Machine-learning estimates, not calculations

Task: estimate the ML-r²SCAN+rVV10 result for Pnnm FeSe2(010) on R-3m CuInO2(01-12).
Answer: work of separation 0.56 J/m²

Task: estimate the ML-r²SCAN+rVV10 result for Na(110)/TiSi2(001) (C49 structure) (remark: this method has passed no lab check, and failed one on pairs that react).
Answer: work of separation 1.03 J/m²

Q: What does ML-r²SCAN+rVV10 give for Fm-3m Co2MnGe(110) on Fd-3m PrPt2(100)?
A: The work of separation is 3.21 J/m².

Task: estimate the ML-r²SCAN+rVV10 result for Pm-3m BaZrO3(100) on Pm-3m Mg3NF3(100).
Answer: work of separation 2.68 J/m²

Q: What does ML-r²SCAN+rVV10 give for Ca(111) on Nb2O5(100) (B-type pentoxide structure) (remark: this method failed a lab check: a work of adhesion's change between two substrates)?
A: The work of separation is 2.28 J/m².

Task: estimate the ML-r²SCAN+rVV10 result for Pm-3m NiAl(110) on Cmcm VB(111).
Answer: work of separation 3.63 J/m²

Task: estimate the ML-r²SCAN+rVV10 result for Fm-3m Na2O(111) on P4_12_12 TeO2(101).
Answer: work of separation 0.8 J/m²

Task: estimate the ML-r²SCAN+rVV10 result for Pm-3n Nb3Sn(100) on Fd-3m Si(100) (remark: this method failed a lab check: work of separation).
Answer: work of separation 3.51 J/m²

Q: What does ML-r²SCAN+rVV10 give for Fm-3m Ir2P(111) on R-3m Pt2Te3(0001)?
A: The work of separation is 2.02 J/m².

Task: estimate the ML-r²SCAN+rVV10 result for F-43m ZnSe(110) on C2/c V2Se9(110).
Answer: work of separation 0.3 J/m²

Q: What does ML-r²SCAN+rVV10 give for Pnnm PtGe2(110) on P6_3/mmc Mg(10-10)?
A: The work of separation is 1.56 J/m².

Q: What does ML-r²SCAN+rVV10 give for P6_3/mmc Ti2GaN(0001) on R-3m Bi(01-12)?
A: The work of separation is 3.06 J/m².